Estimates, from a fitted model

For each compound: ML-estimated band gap [electron volts]; ML-estimated Debye temperature [K]; ML-estimated bulk modulus [gigapascals]
GaSb0.28P0.72 1.73 376 78
Mg4LiN3O12 4.53 554 67
Er0.94Lu0.06AlO3 7.71 593 210
Cd0.98Zn0.02S 2.45 218 61
Mo0.03W0.97O2 0.99 466 270
SrPrAg0.2Li0.8S3 2.76 289 54
LiV(PSe3)2 0.99 186 27
ZnMnGe2NP3 1.30 374 80
Sb0.44GaP0.56 1.47 345 75
Fe(CN)2 3.99 327 50
CrCeSe2O 0.64 280 100
Fe4Lu2Sr3H2O13 2.05 404 120
Rb3VO4 (rubidium orthovanadate) 4.04 224 32
Mg0.5Ge0.5Te 0.92 224 37
W2LuNaO6 0.91 401 170
ZnCu2GeS2Se2 1.82 294 74
ZnW0.8Mo0.2O4 3.39 367 140
Ge2SeI4Br4 2.25 116 11
Sn4NaI3O12 3.09 294 68
Na0.07K0.93AsSe2 1.87 162 16
PrSiAgS4 3.00 266 51
Ba2BiSbO5.9C0.1 2.64 349 130
Fe2.9Bi2.1S7 0.53 227 42
Na2Sr3C3O9F2 6.33 398 60
Tm(AgTe)3 0.56 156 45
Al0.9Ga0.1N 5.67 893 210
Li2Ga2Ge0.94Si0.06S6 (No. 43) 3.65 317 36
MnCa9SrSi5O21 4.94 543 110
Al6Hg3Te12MoS2 1.29 176 31
RbIn3S5 (Pbam) 2.46 210 32
Si0.82Ge2.18Sn 0.60 328 72
TaAg2P2S8 1.85 209 26